Estimates for ideal, clean interfaces

P42/nmc HfO2(100) on P-3m1 MgAl2C2(0001) | ML-predicted r2SCAN+rVV10 | ideal work of separation: 1.4 J m⁻²
ScPd3(111) with a TiAl3(112) overlayer | ML-predicted r2SCAN+rVV10 | ideal work of separation: 3.8 J m⁻²
Hf3Al3C5(0001) with a Bi(0001) overlayer | ML-predicted r2SCAN+rVV10 | ideal work of separation: 1.2 J m⁻²
AlSb(110) with a ThTe(110) overlayer | ML-predicted r2SCAN+rVV10 (remark: this method failed a lab check: work of separation) | ideal work of separation: 1.1 J m⁻²
Pm-3n Nb3Te(111) on P42/nmc HfO2(101) | ML-predicted r2SCAN+rVV10 (remark: this method failed a lab check: work of separation) | ideal work of separation: 2 J m⁻²
I-42d AgInS2(101) on R-3m RbYS2(0001) | ML-predicted r2SCAN+rVV10 | ideal work of separation: 0.3 J m⁻²
ScAlO3(100) with a CaWO4(112) overlayer | ML-predicted r2SCAN+rVV10 | ideal work of separation: 1.3 J m⁻²
Pm-3m HfRu(100) on Im-3m K(110) | ML-predicted r2SCAN+rVV10 | ideal work of separation: 1.1 J m⁻²
Fddd BaAu2P4(001) on P-4m2 CdZnTe2(100) [zincblende (110)] | ML-predicted r2SCAN+rVV10 | ideal work of separation: 0.6 J m⁻²
Nb(110)–ζ-Fe2N-type Mo2C(101) interface | ML-predicted r2SCAN+rVV10 (remark: this method has passed no lab check, and failed one on pairs that react) | ideal work of separation: 4.6 J m⁻²
Au(111)–Ti-terminated Mn5Si3-type Ti5Si3(10−11) interface | ML-predicted r2SCAN+rVV10 (remark: this method has passed no lab check, and failed one on pairs that react) | ideal work of separation: 3.2 J m⁻²
Pt3Sn(111)–Mg-terminated cubic perovskite-type KMgF3(001) interface | ML-predicted r2SCAN+rVV10 (remark: this method failed a lab check: a work of adhesion's change between two substrates) | ideal work of separation: 0.5 J m⁻²
I4/mmm NbGa3(101) on C2/m Ga4GeO8(001) | ML-predicted r2SCAN+rVV10 (remark: this method failed a lab check: work of separation) | ideal work of separation: 1.8 J m⁻²
Zr3O(0001) with a Co2FeAl(100) overlayer | ML-predicted r2SCAN+rVV10 | ideal work of separation: 5.3 J m⁻²
SiO2(001) (I-42d) with a Zr3Te(100) overlayer | ML-predicted r2SCAN+rVV10 (remark: this method failed a lab check: work of separation) | ideal work of separation: 2.3 J m⁻²
NiO(100) with a CrO2(100) overlayer | ML-predicted r2SCAN+rVV10 (remark: this method failed a lab check: work of separation) | ideal work of separation: 1.2 J m⁻²